Output of a DFT surrogate for real and hypothetical materials (not simulated directly).

compound  symmetry  method  result
B2V4O13  P21/c, monoclinic  ML-r²SCAN+U  density 2.9 g/cm³
Zr2InFeIrSe5S6  Cm  ML-r²SCAN+rVV10 shifted to the HSE06 gap  Abbe number 7
C17H12ClLuO2  P-1  ML-r²SCAN + spin-orbit coupling  r2SCAN gap with the coupling 3.0 eV
As9H5Mo  P-1, triclinic  ML-r²SCAN + spin-orbit coupling  valence spin splitting coefficient α 0.000 eV Å
Rb2AgAuS2  C2/m  ML-r²SCAN+rVV10  hole mass (along c) 1.5 m_e
Nb5Ir4Zn  P4/mmm, tetragonal  ML-r2SCAN meta-GGA  colour CIELAB (L*) 80
SnTeSe3  P-1, triclinic  ML-r²SCAN+rVV10  elastic constant (C66) 11 GPa
NaIr2Ga2  P4/mbm, tetragonal  ML-r2SCAN meta-GGA  interband ε2 (1.25 eV) 25